Au4P3Sr2 (No. 119)
functional: ML-r2SCAN
ρλ figure of merit along the worst transport axis: 75 ×10⁻¹⁶ Ω m²

Cd2HgSe4Sn (No. 121)
functional: ML-HSE06
refraction index: 2.89

Zn12InCu3 (P3m1)
functional: ML-r2SCAN
imaginary permittivity ε″ at 633 nm: 29.8

TlCrGeS3 (P-1)
functional: ML-r2SCAN
band gap pressure coefficient: -35 meV/GPa

Mg4Sb9Ta6Zr2 (No. 12), V_Ta[0] center, at the Ta-rich extreme
functional: ML-r2SCAN
net magnetic moment change Δμ: 0.01 μ_B

CoF6Ga (No. 148)
functional: ML-r2SCAN+U shifted to the HSE06 gap
ideal PCE at 0.5 μm absorber thickness (direct transitions only): 0.0 %

YInTe3 (R3m), at 300 K
functional: ML-r2SCAN+rVV10
heat-carrier mean free path (median): 44 nm

Ta2Sn3Ti(PO4)6 (P213)
functional: ML-r2SCAN+U
estimated smallest direct gap: 2.96 eV